formula, symmetry, method, optical birefringence
Cu3Bi2(PO4)4, P21/c, ML-HSE06 hybrid DFT, 0.07
Cr4Ge2Pb3O15, P21, "ML-HSE06, on the structure from r²SCAN+U, of the electrons alone, at long wavelengths", 0.08